Estimates, from a fitted model

Table. ML-estimated refractive index.
Cd3Si2S3O13: 1.70
Lu2Tl2S3O12 (P213, cubic): 1.76
KPCl6: 1.74
BaK2Cl4H4O2: 1.58
MnBrF: 1.75
CsTiVO5: 2.04
GaH4HgCl3: 1.68
Pr7LaAs2O17: 2.00
La2AgSbO6: 2.07
CrRuF10 (P-1, triclinic): 1.66
RbGeTaO5: 1.85
Sr3Ga2O12H12: 1.63
RhYCa3O6: 2.09
TaSr2Na3Te4F28: 1.46
K2BaO2: 1.79
HY(SiO3)2: 1.66
MgN2H6Br2: 1.67
CoH4Br3N: 1.85
Cd2SO5: 1.77
Mo3Ni2Cs2O12: 1.83
H2Se: 1.84
SnH8N2F6: 1.44
Ga2Sr3O6: 1.89
Er2NaSmSi4O13: 1.71